{"compound": "ML PdSe2/Sn(100)", "method": "ML-r2SCAN+rVV10 with HSE06 band edges", "remark": "this method failed a lab check", "electron barrier [eV]": 0.69}
{"compound": "ML PtSe2/V(110)", "method": "ML-r2SCAN+rVV10 with HSE06 band edges", "remark": "this method failed a lab check", "electron barrier [eV]": 1.48}
{"compound": "ML SnO/Pd(100)", "method": "ML-r2SCAN+rVV10 with HSE06 band edges", "remark": "this method failed a lab check", "electron barrier [eV]": 2.08}
{"compound": "ML ZrNCl/Ag(111)", "method": "ML-r2SCAN+rVV10 with HSE06 band edges", "remark": "this method failed a lab check", "electron barrier [eV]": 0.12}
{"compound": "ML BiOI/Cd(10-10)", "method": "ML-r2SCAN+rVV10 with HSE06 band edges", "remark": "this method failed a lab check", "electron barrier [eV]": -0.42}
{"compound": "ML WS2/Bi(01-12)", "method": "ML-r2SCAN+rVV10 with HSE06 band edges", "remark": "this method failed a lab check", "electron barrier [eV]": 0.52}
{"compound": "ML BiOCl/AuAl2(111)", "method": "ML-r2SCAN+rVV10 with HSE06 band edges", "remark": "this method failed a lab check", "electron barrier [eV]": -0.37}
{"compound": "ML WSSe (Se side down)/Ta(100)", "method": "ML-r2SCAN+rVV10 with HSE06 band edges", "remark": "this method failed a lab check", "electron barrier [eV]": 0.71}
{"compound": "ML BiOI/W(110)", "method": "ML-r2SCAN+rVV10 with HSE06 band edges", "remark": "this method failed a lab check", "electron barrier [eV]": -0.61}
{"compound": "ML ZrS2/Ta2Se", "method": "ML-r2SCAN+rVV10 with HSE06 band edges", "remark": "this method failed a lab check", "electron barrier [eV]": 0.26}
{"compound": "ML PbI2/VS2", "method": "ML-r2SCAN+rVV10 with HSE06 band edges", "remark": "this method failed a lab check", "electron barrier [eV]": 1.37}
{"compound": "ML SnS2/Ni(100)", "method": "ML-r2SCAN+rVV10 with HSE06 band edges", "remark": "this method failed a lab check", "electron barrier [eV]": 0.65}
{"compound": "ML InSe/NiSi2(110)", "method": "ML-r2SCAN+rVV10 with HSE06 band edges", "remark": "this method failed a lab check", "electron barrier [eV]": 0.52}
{"compound": "ML α-In2Se3 (octahedral In down)/Cu(100)", "method": "ML-r2SCAN+rVV10 with HSE06 band edges", "remark": "this method failed a lab check", "electron barrier [eV]": -0.44}
{"compound": "monolayer MoS2 on HfSiS", "method": "ML-r2SCAN+rVV10 with HSE06 band edges", "remark": "this method failed a lab check", "electron barrier [eV]": 0.66}
{"compound": "monolayer α-In2Se3 (tetrahedral In down) on Re(0001)", "method": "ML-r2SCAN+rVV10 with HSE06 band edges", "remark": "this method failed a lab check", "electron barrier [eV]": 0.14}